Rough figures, taken from calculations and perturbed at random

With approximate HSE06, we obtain for the Ga_Al-V_Al complex in wurtzite AlN (P63mc) (remark: Ga_Al–v_Al can rearrange into a lower defect; v_Al can rearrange into a lower defect) a binding energy of the complex formed via Ga_Al(0) + v_Al(0) → Ga_Al–v_Al(0) of 0.25 eV.